# A fitted model's guesses

Formula; Space group; Theory; Elastic tensor component C44 [GPa]
FeNiPdF6 (iron nickel palladium fluoride); P1, triclinic; ML-r2SCAN+U; 27.7
SrCoF5; C2/m; ML-r2SCAN+U; 23.9